Calculated results with some random noise added

Formula & Space group & System & Method & Remark & Result \\
\hline
BN & F-43m & Si_B substitutional defect directly beside the B monovacancy & approximate HSE06 & - & transition level for +1/0 relative to the VBM 1.77 eV \\
diamond cubic Si & - & complex of Te at a site normally held by Si and a single Si vacancy at nearest-neighbour separation & approximate HSE06 & - & thermodynamic +1/0 level above the valence band 0.11 eV \\
alpha-Al2O3 & R-3c & Ca occupying one Al site and one Mg atom in place of a host Al atom side by side & approximate HSE06 & the host may rearrange around Ca_Al–Mg_Al(+1) & transition level above valence band (+1/0) 0.24 eV \\
baddeleyite (ZrO2) & - & complex of the Si-on-Zr substitution and N on the O sublattice at nearest-neighbour separation & approximate HSE06 & N_O–Si_Zr(+5) can rearrange into a lower defect; N_O–Si_Zr(+5) may not be converged; N_O–Si_Zr(+4) has rearranged away from the named sites & transition level for +5/+4 relative to the VBM 0.59 eV \\
wurtzite GaN & - & 1NN complex of a single C atom replacing N with Sn on the Ga sublattice & approximate HSE06 & - & transition level for +1/0 relative to the VBM 0.76 eV \\
monoclinic HfO2 & P21/c & H atom at an interstitial site beside Ca in place of one Hf atom & approximate HSE06 & the host may rearrange around Ca_Hf–H_i(+2); the host may rearrange around Ca_Hf–H_i(+1) & thermodynamic +2/+1 level above the valence band -0.08 eV \\
bixbyite Y2O3 & - & F at an O site next to substitutional Zr on the Y sublattice & approximate HSE06 & - & location of ε(+2/+1) above the valence band edge 4.64 eV \\
HfZrO4 & Pc & complex of Mg at a Hf site and N replacing an O atom, an ordered alloy & approximate HSE06 & - & -1/-3 charge-state transition energy above the VBM 2.55 eV \\